Machine-learning estimates:

Ti2GaC(0001) [P6_3/mmc]/CdSnP2(110) [I-42d] interface / ML-r2SCAN+rVV10 with HSE06 band edges (remark: this method failed a lab check) / electron Schottky barrier 0.24 eV